Rough figures, taken from calculations and perturbed at random.

Q: What is the approximate r²SCAN+rVV10 with HSE06 band edges conduction-band offset (SrIn<sub>2</sub>O<sub>4</sub> minus Th<sub>3</sub>N<sub>4</sub>) for SrIn<sub>2</sub>O<sub>4</sub> (001) on Th<sub>3</sub>N<sub>4</sub> (0001)? A: -1.96 eV.
Here the conduction-band offset (Ca<sub>2</sub>ZnN<sub>2</sub> minus BaTiO<sub>3</sub>) for I4/mmm Ca2ZnN2(001) on Amm2 BaTiO3(100) is given by approximate r²SCAN+rVV10 with HSE06 band edges as about 0.1 eV.
We consider Fm-3m MgO(100) on Pm-3m BaSnO3(100), for which the approximate r²SCAN+rVV10 with HSE06 band edges conduction-band offset (MgO minus BaSnO<sub>3</sub>) is about 4.6 eV.
Using approximate r²SCAN+rVV10 with HSE06 band edges, we find that the conduction-band offset (Mg<sub>3</sub>NF<sub>3</sub> minus FeAs<sub>2</sub>) for Pm-3m Mg3NF3(100) on Pnnm FeAs2(101) is about 2.02 eV.
The approximate r²SCAN+rVV10 with HSE06 band edges functional places the conduction-band offset (As<sub>2</sub>Te<sub>3</sub> minus Zn<sub>3</sub>Mo<sub>2</sub>O<sub>9</sub>) for As<sub>2</sub>Te<sub>3</sub> (001) on Zn<sub>3</sub>Mo<sub>2</sub>O<sub>9</sub> (001) at -2.22 eV.
Approximate r²SCAN+rVV10 with HSE06 band edges conduction-band offset (CaWO<sub>4</sub> minus ZrO<sub>2</sub>) for CaWO<sub>4</sub> (001) on ferroelectric orthorhombic ZrO<sub>2</sub> (100): 0.04 eV.
Applied to Pnma CaTiO3(010) on P42/nmc HfO2(100), approximate r²SCAN+rVV10 with HSE06 band edges gives the conduction-band offset (CaTiO<sub>3</sub> minus HfO<sub>2</sub>) as -1.5 eV.
Property: conduction-band offset (LaLuO<sub>3</sub> minus NaHF<sub>2</sub>); system: LaLuO<sub>3</sub> (001) on NaHF<sub>2</sub> (01-12); approximate r²SCAN+rVV10 with HSE06 band edges value: about 2.04 eV.
The predicted conduction-band offset (PtS minus CdAs<sub>2</sub>) for P42/mmc PtS(112) on I4122 CdAs2(100), using approximate r²SCAN+rVV10 with HSE06 band edges, is 0.1 eV.
Using approximate r²SCAN+rVV10 with HSE06 band edges, we find that the conduction-band offset (LaRhO<sub>3</sub> minus AlInP<sub>2</sub>) for Pnma LaRhO3(001) on P-4m2 AlInP2(100) [zincblende (110)] is -1.1 eV.
In the approximate r²SCAN+rVV10 with HSE06 band edges description of FeS<sub>2</sub> (100) on Ca<sub>2</sub>ZnN<sub>2</sub> (001), the conduction-band offset (FeS<sub>2</sub> minus Ca<sub>2</sub>ZnN<sub>2</sub>) is -0.31 eV.
